Surrogate-model predictions

We ran ML-predicted HSE06 on Be on C's site next to interstitial vanadium (V, which isn't a vacancy) in C in Fd-3m and found that its association energy for neutral pair from neutral constituents (positive if bound) is 7.45 eV.
When S on O's site next to interstitial O in bixbyite In2O3 in Ia-3 is calculated with estimated HSE06, the association energy for (S_O-O_i)⁵⁺ formed from S_O⁴⁺ + O_i⁺ (positive if bound) is 2.06 eV.
When the Ge-Cu pair (Ge_Si–Cu_Si) in quartz (SiO2) in P3_221, #154 is calculated with ML-predicted HSE06, the association energy for (Cu_Si-Ge_Si)⁺ formed from Cu_Si⁺ + Ge_Si⁰ (positive if bound) is 0.13 eV.
We ran ML-estimated HSE06 on the Nb-Cl pair (Nb_Al–Cl_O) in α-Al2O3 and found that its association energy for (Cl_O-Nb_Al)³⁺ formed from Cl_O⁺ + Nb_Al²⁺ (positive if bound) is -0.73 eV.
When Hf on La's site next to interstitial Ni in rhombohedral LaAlO3 in R-3c is calculated with ML-predicted HSE06, the association energy for (Hf_La-Ni_i)⁻ formed from Hf_La⁰ + Ni_i⁰ + e⁻ (positive if bound) is 0.79 eV.
When the C-Ba pair (C_O–Ba_Hf) in HfO2 in Pca2_1, #29 is calculated with ML-estimated HSE06, the association energy for Fermi level at the host's own trapped hole's level (positive if bound) is 0.9 eV.
We ran ML-HSE06 on Cl on O's site next to interstitial Ni in MgO in Fm-3m and found that its association energy for (Cl_O-Ni_i)³⁺ formed from Cl_O⁺ + Ni_i²⁺ (positive if bound) is -0.8 eV.
When the Cr-Be pair (Cr_i–Be_Zn) in ZnTe is calculated with ML-predicted HSE06, the association energy for neutral pair from neutral constituents (positive if bound) is 0.18 eV.
We ran ML-HSE06 on the Zr-O pair (Zr_Si–O_N) in β-Si3N4 in P6_3/m, #176 and found that its association energy for (O_N-Zr_Si)³⁻ formed from O_N⁻ + Zr_Si²⁻ (positive if bound) is 1.49 eV.
When In on Zr's site next to Si on Zr's site in HfZrO4 in Pc (an ordered alloy) is calculated with ML-estimated HSE06, the association energy for (In_Zr-Si_Zr)⁺ formed from In_Zr⁰ + Si_Zr⁺ (positive if bound) is 0.43 eV.
When the P-F pair (P_Y–F_O) in C-type Y2O3 is calculated with ML-HSE06, the association energy for (F_O-P_Y)⁵⁻ formed from F_O⁻ + P_Y⁴⁻ (positive if bound) is 1.28 eV.
When the Li-Nb pair (Li_i–Nb_Zn) in ZnO is calculated with estimated HSE06, the association energy for (Nb_Zn-Li_i)³⁺ formed from Nb_Zn²⁺ + Li_i⁺ (positive if bound) is -0.93 eV.
When the P-As pair (P_W–As_S) in 2H-WS2 is calculated with surrogate HSE06, the association energy for neutral pair from neutral constituents (positive if bound) is 0.52 eV.
When Sc on Zr's site next to interstitial Be in monoclinic ZrO2 in P21/c is calculated with surrogate HSE06, the association energy for (Sc_Zr-Be_i)⁺ formed from Sc_Zr⁻ + Be_i²⁺ (positive if bound) is 0.77 eV.
We ran ML-estimated HSE06 on the La-Be pair (La_Hf–Be_Si) in HfSiO4 in I4_1/amd, #141 and found that its association energy for neutral pair from neutral constituents (positive if bound) is 1.36 eV.
When the Pd-Al pair (Pd_Si–Al_Si) in zinc-blende SiC is calculated with ML-estimated HSE06, the association energy for (Al_Si-Pd_Si)²⁻ formed from Al_Si⁻ + Pd_Si⁻ (positive if bound) is -0.42 eV.
We ran ML-HSE06 on vanadium in an interstitial position neighboring a Ta-on-Sn substitution in rutile SnO2 in P4_2/mnm, #136 and found that its association energy for (Ta_Sn-vanadium_i)³⁺ formed from Ta_Sn⁺ + vanadium_i²⁺ (positive if bound) is -0.61 eV.
When the H-Cl pair (H_i–Cl_Ge) in Ge is calculated with ML-estimated HSE06, the association energy for neutral pair from neutral constituents (positive if bound) is 2.22 eV.
We ran ML-predicted HSE06 on the Ca-As pair (Ca_Al–As_N) in AlN and found that its association energy for (As_N-Ca_Al)²⁺ formed from As_N²⁺ + Ca_Al⁰ (positive if bound) is 1.99 eV.
When the Co-As pair (Co_i–As_S) in 2H-MoS2 is calculated with ML-HSE06, the association energy for (As_S-Co_i)⁰ formed from As_S⁻ + Co_i⁺ (positive if bound) is 0.59 eV.
When the Ni-Na pair (Ni_i–Na_Ga) in beta-Ga2O3 in C2/m, #12 is calculated with ML-estimated HSE06, the association energy for neutral pair from neutral constituents (positive if bound) is 5.7 eV.
When the Pd-In pair (Pd_Si–In_Si) in Si is calculated with surrogate HSE06, the association energy for (In_Si-Pd_Si)⁰ formed from In_Si⁻ + Pd_Si⁺ (positive if bound) is 0.99 eV.
When the Ti-Be pair (Ti_W–Be_W) in 2H-WSe2 in P6_3/mmc, #194 is calculated with ML-estimated HSE06, the association energy for (Be_W-Ti_W)³⁻ formed from Be_W²⁻ + Ti_W⁻ (positive if bound) is -0.52 eV.
We ran surrogate HSE06 on the Na-Se pair (Na_i–Se_O) in wurtzite BeO and found that its association energy for Fermi energy at the valence band edge (positive if bound) is -1.2 eV.